A fitted model's guesses for possibly hypothetical materials (not first-principles results).

[ML-DFT-r2SCAN] amorphous GeSbSe (atomic ratio Ge:Sb:Se = 7:28:65) (remark: a learned potential made the glass): static dielectric constant = 20.1
[ML-DFT-r2SCAN] Al9Co2(10-1) surface in P21/c, No. 14: γ_surf = 1.49 J m-2
[ML-r2SCAN+rVV10] NbSe2/phosphorene monolayer contact: unrelaxed work of separation W_sep = 0.31 J m-2
[ML-DFT-r2SCAN] full-Heusler BiTlLi2: effective hole mass = 0.120 m_0
[ML-r2SCAN+rVV10] Al(111) on top of NaTaO3(120) (orthorhombic perovskite type) (remark: this method failed a lab check): interface separation energy = 0.82 J m-2
[ML-r2SCAN+rVV10 with HSE06 band edges] Fm-3m Na2Te(111) on Ibam SiS2(100): VBO (Na2Te relative to SiS2) = 2.60 eV
[ML-DFT-r2SCAN] amorphous La68Ta10Si10B12 (remark: a learned potential made the glass): per-atom formation energy = -0.07 eV/atom
[ML-HSE06 with spin–orbit coupling] AlxGa1−xSb (x = 0.6875)–AlAs1−xSbx (x = 0.5625) heterointerface, coherently strained to (001)-oriented InP (remark: this method failed a lab check): VBO (Al0.6875Ga0.3125Sb relative to AlAs0.4375Sb0.5625) = 0.58 eV
[ML-DFT-HSE06] YBa2SbO6 in Fm-3m, No. 225, Si-for-Sb substitution (Si_Sb) (remark: further charges may be stable): (0/-1) level relative to the valence band maximum = 1.12 eV
[ML-r2SCAN+rVV10] GaVO4 in I-4, (301) surface: ionization potential (IP) = 8.44 eV
[ML-r2SCAN+rVV10] cubic Ir(100)/face-centered cubic Al(111) interface (remark: this method failed a lab check): work of separation per unit area = 6.18 J m-2
[ML-DFT-r2SCAN] (In,Y)Ox-inserted amorphous SiO2/HfO2 (inserted cations: 50% In, 50% Y) (remark: a learned potential made the glass; this method failed a lab check; the HfO2 is largely crystalline): Vth change = -0.263 V
[ML-r2SCAN+rVV10] amorphous Sn–In–Si–Zr–O (15.3 at.% Sn, 8.3 at.% In, 8 at.% Si, 3.1 at.% Zr and 65.3 at.% O) (remark: a learned potential made the glass): Young's modulus = 106 GPa
[ML-r2SCAN+rVV10] monolayer h-BN on Sn(101): unrelaxed work of separation W_sep = 0.27 J m-2
[ML-DFT-HSE06] Sn4Ta2SrO14 in Pc, No. 7: estimated bandgap = 4.09 eV
[ML-r2SCAN+rVV10] amorphous Sn–Zn–Ga–O (26.2 at.% Sn, 5.4 at.% Zn, 4.3 at.% Ga and 64.2 at.% O) (remark: a learned potential made the glass): volumetric mass density = 6.37 g/cm^3
[ML-r2SCAN+U] Na3Mg6Mn2GaO24 in P-1: formation energy from the elements = -1.58 eV/atom
[ML-DFT-r2SCAN] In2Be3O4 in I-4m2, No. 119: bulk modulus B0 = 103 GPa
[an ML model of a dielectric-dependent hybrid with spin–orbit coupling] NaSbO3–NaTaxNb1−xO3 (x = 0.5) heterointerface, coherently strained to (001)-oriented PbSn0.5Ti0.5O3 (remark: this method failed a lab check): VBO (NaSbO3 relative to NaTa0.5Nb0.5O3) = -0.50 eV
[ML-DFT-r2SCAN] In4AgY5 in P4/mmm, No. 123: intraband plasma frequency = 3.19 eV
[ML-DFT-r2SCAN] CsTa3GeC8 in I4/mmm: ρ(300 K) = 29.7 μΩ-cm
[ML-r2SCAN with HSE06 band edges] PtSi contact to Ge(100) (remark: this method failed a lab check): electron injection barrier = 0.65 eV
[ML-HSE06 with spin–orbit coupling] In0.3125Ga0.6875N/Cd0.25Zn0.75O on Al0.75Ga0.25N(0001) (remark: this method failed a lab check): VBO (In0.3125Ga0.6875N relative to Cd0.25Zn0.75O) = 0.13 eV
[ML-r2SCAN+rVV10] amorphous Mo86La14 oxide (remark: a learned potential made the glass): Young's modulus = 42.5 GPa
[ML-r2SCAN+U] MnSr2F8 in C2/c: effective hole mass = 15.4 m_0
[ML-DFT-r2SCAN] NiCrRe4B2 in P21, No. 4: bulk modulus B0 = 333 GPa
[ML-DFT-r2SCAN] Li in Ag at 750 K: ΔG_seg (bulk → GB) = -0.09 eV
[ML-r2SCAN+rVV10] elemental phosphorus in Cmce, No. 64, dilute limit of Co doping: impurity solution energy relative to its pure element = 0.98 eV
[ML-DFT-r2SCAN] Ti3AlC2 contact to O-terminated diamond(100): interfacial energy = -6.61 J m-2
[ML-DFT-r2SCAN] Zn3Ca2Si(001) surface in Fmmm, No. 69: electron work function = 2.62 eV
[ML-DFT-r2SCAN] HgY2S4(210) surface in Fd-3m, No. 227: ionization potential (IP) = 5.39 eV
[ML-r2SCAN+rVV10] tetragonal FePt(001)/cubic Ir(111) interface (remark: this method failed a lab check): work of separation per unit area = 5.50 J m-2